Estimates only: a machine-learned model predicted what each named method would give, and no value below is a calculation or measurement. Some random noise has been added.

Entry for monolayer WSe2 with an empty Se lattice site sitting right next to substitutional H on the Se site: ML-estimated HSE06 neutral-state binding energy = 0.6 eV.
Applied to an overlayer of Ir(001) on rutile-type RuO2(110) with Cl at a coverage of 0.45 ML at the buried interface (remark: this method has passed no lab check, and failed one on pairs that react), ML-estimated r2SCAN+rVV10 gives the film-substrate work of separation (including relaxation, with the impurity remaining on the surface where it is more stable) as about 0.57 J/m2.
For a complex of one Pd atom in place of a host Ge atom and Pt at an interstitial site at nearest-neighbour separation in SiGe (F-43m), the neutral-pair binding energy (positive when the pair is more stable than its separate neutral parts) at the ML-estimated HSE06 level of theory is 2.0 eV.
Turning to vanadium at an interstitial site placed at the V3Si-on-Si(110) interface (remark: an idealized interface), the ML-estimated r2SCAN interfacial dopant segregation energy amounts to -2.0 eV.
With ML-estimated r2SCAN, the segregation energy (best interface site versus semiconductor bulk, negative values favour pile-up) for interstitial C located at the Si(001)/amorphous HfO2 boundary (remark: an idealized interface; a learned potential made the glass) is about -0.06 eV.
